Machine-learning estimates, not calculations

{"formula": "P6_3mc InN (11-20) covered by Fm-3m Pt (110)", "xc": "ML-predicted r2SCAN+rVV10", "remark": "this method failed a lab check: work of separation", "work of separation [J/m²]": 2.79}
{"formula": "Fm-3m ScB12 (111) covered by I4/mcm Ir3Si (101)", "xc": "ML-predicted r2SCAN+rVV10", "work of separation [J/m²]": 5.44}
{"formula": "I4/mcm Fe2B(101) on P63mc ZnO(10-10)", "xc": "ML-predicted r2SCAN+rVV10", "remark": "this method failed a lab check: work of separation", "work of separation [J/m²]": 1.67}
{"formula": "Pm-3m TiIr3(100) on R-3m KDyS2(10-11)", "xc": "ML-predicted r2SCAN+rVV10", "remark": "this method failed a lab check: work of separation", "work of separation [J/m²]": 1.59}
{"formula": "P6/mmm YCu5 (10-10) covered by Pm-3m ScAl3 (111)", "xc": "ML-predicted r2SCAN+rVV10", "work of separation [J/m²]": 2.7}
{"formula": "R-3m NaTmS2 (10-14) covered by P4/nmm SnO (001)", "xc": "ML-predicted r2SCAN+rVV10", "work of separation [J/m²]": 0.47}
{"formula": "P6_3/mmc Co (10-11) covered by Pm-3m YPd3 (110)", "xc": "ML-predicted r2SCAN+rVV10", "work of separation [J/m²]": 3.15}
{"formula": "Pbcn AlTaO4 (010) covered by Pm-3m MgAu (100)", "xc": "ML-predicted r2SCAN+rVV10", "remark": "this method failed a lab check: work of separation", "work of separation [J/m²]": 1.68}
{"formula": "Fm-3m ThO2 (110) covered by P6_3/mmc PtSn (10-10)", "xc": "ML-predicted r2SCAN+rVV10", "remark": "this method failed a lab check: work of separation", "work of separation [J/m²]": 1.6}
{"formula": "Fm-3m PbS (100) covered by Pa-3 RuTe2 (100)", "xc": "ML-predicted r2SCAN+rVV10", "work of separation [J/m²]": 0.48}
{"formula": "P4/nmm PrOBr (001) covered by P4/mmm FePd (101)", "xc": "ML-predicted r2SCAN+rVV10", "remark": "this method failed a lab check: work of separation", "work of separation [J/m²]": 0.48}
{"formula": "P-42_1c Pd4S (100) covered by P6_3/mmc Ti3Al (20-21)", "xc": "ML-predicted r2SCAN+rVV10", "work of separation [J/m²]": 5.04}